Properties predicted by machine learning for possibly hypothetical materials

At the ML-r2SCAN+rVV10 with HSE06 band edges level, monolayer ZrNCl on PtTe (remark: this method failed a lab check) shows an electron barrier of 0.29 eV.
At the ML-r2SCAN+rVV10 with HSE06 band edges level, a Ta2Se contact to 1L-GaSe (remark: this method failed a lab check) shows an electron barrier of 0.50 eV.
At the ML-r2SCAN+rVV10 with HSE06 band edges level, monolayer PbI2 on Mo(110) (remark: this method failed a lab check) shows an electron barrier of 1.05 eV.
According to ML-r2SCAN+rVV10 with HSE06 band edges, a NbC(100) contact to 1L-HfSe2 (remark: this method failed a lab check) has an electron barrier of 0.19 eV.
According to ML-r2SCAN+rVV10 with HSE06 band edges, monolayer WSSe (Se side down) on HfSiS (remark: this method failed a lab check) has an electron barrier of 1.48 eV.
At the ML-r2SCAN+rVV10 with HSE06 band edges level, a TiC(100) contact to 1L-MoSSe (S side down) (remark: this method failed a lab check) shows an electron barrier of 0.35 eV.
According to ML-r2SCAN+rVV10 with HSE06 band edges, monolayer MoS2 on TaC(100) (remark: this method failed a lab check) has an electron barrier of 0.20 eV.
According to ML-r2SCAN+rVV10 with HSE06 band edges, a Tl(10-10) contact to 1L-MoS2 (remark: this method failed a lab check) has an electron barrier of 0.24 eV.
At the ML-r2SCAN+rVV10 with HSE06 band edges level, monolayer MoS2 on Tl(0001) (remark: this method failed a lab check) shows an electron barrier of 0.22 eV.
According to ML-r2SCAN+rVV10 with HSE06 band edges, a Ru(0001) contact to 1L-HfSe2 (remark: this method failed a lab check) has an electron barrier of 0.26 eV.
According to ML-r2SCAN+rVV10 with HSE06 band edges, monolayer GaSe on Ru(11-20) (remark: this method failed a lab check) has an electron barrier of 1.04 eV.
According to ML-r2SCAN+rVV10 with HSE06 band edges, a Pb(110) contact to 1L-SnS2 (remark: this method failed a lab check) has an electron barrier of 0.16 eV.
At the ML-r2SCAN+rVV10 with HSE06 band edges level, a Mo(110) contact to 1L-α-In2Se3 (tetrahedral In down) (remark: this method failed a lab check) shows an electron barrier of 0.50 eV.
According to ML-r2SCAN+rVV10 with HSE06 band edges, a WSi2(110) contact to 1L-α-In2Se3 (octahedral In down) (remark: this method failed a lab check) has an electron barrier of -0.48 eV.
According to ML-r2SCAN+rVV10 with HSE06 band edges, monolayer ZrS3 on As(0001) (remark: this method failed a lab check) has an electron barrier of 0.16 eV.
According to ML-r2SCAN+rVV10 with HSE06 band edges, a Ta(110) contact to 1L-HfSe2 (remark: this method failed a lab check) has an electron barrier of 0.30 eV.